thallium in molybdenum at 600 K by ML-r2SCAN meta-GGA -> ΔG_seg (bulk → GB) -1.4 eV
MnPd2Zn [I4/mmm], neutral V_Zn, Zn-rich growth conditions by ML-r2SCAN meta-GGA -> formation enthalpy 2.0 eV
junction between β-In0.25Ga1.75O3 and β-Al0.75In0.5Ga0.75O3, coherently strained to (−201)-oriented β-Al0.5In0.5GaO3 by an ML model of a dielectric-dependent hybrid + SOC (remark: this method failed a lab check) -> conduction band offset ΔE_c (positive if lower in β-In0.25Ga1.75O3) 0.3 eV
Na2Si2O5 [P-1], Zn_Si by ML-r2SCAN with HSE06 band edges (remark: further charges may be stable) -> acceptor ionization energy (0/-) 2.1 eV
La2MgGa2 [P4/mbm] by ML-r2SCAN meta-GGA -> estimated E_gap 0.0 eV
Ga9Fe9CoRu5 [P4/m] by ML-r2SCAN meta-GGA -> formation energy from the elements -0.2 eV atom⁻¹
(10-12)-oriented AlZr3N2 surface [P63/mmc] by ML-r2SCAN meta-GGA -> γ_surf 1.9 J/m^2
Ga2HfS5 [P422] by ML-HSEsol -> electronic dielectric constant 5.9
SrBaZnAs2 [Pm] by ML-r2SCAN and r2SCAN+rVV10 -> static relative permittivity 18
Ag2As3AuSe6S3 [Pbcm] by ML-r2SCAN+rVV10 -> bulk elastic modulus 21 GPa
BaMgZrSe2S2 [P1] by ML-r2SCAN+rVV10 -> Tr(κ_L)/3 of the isotopically pure material at room temperature (BTE, r2SCAN functional) 1.2 W m-1 K-1
Ba2LaFe3O8 [P4/mmm], neutral La vacancy, La-rich by ML-r2SCAN+U -> formation enthalpy 11.3 eV
glassy TiSiOx (Ti:Si = 79:21) by ML-r2SCAN+rVV10 (remark: a learned potential made the glass) -> density (d) 3.5 g/cm³
a-Si0.6Mg0.4O1.6/4H-SiC interface by ML-r2SCAN with hybrid band edges (remark: a learned potential made the glass; this method failed a lab check) -> conduction-band offset ΔE_c (barrier for electrons) 2.1 eV
rhombohedral PtCoO2 (01-12)/cubic GeTe (110) by ML-r2SCAN+rVV10 (remark: this method failed a lab check) -> ideal work of separation (W_sep) 1.1 J/m^2
La2ScCrS6 [P21/c] by ML-r2SCAN+rVV10 -> estimated E_gap 1.4 eV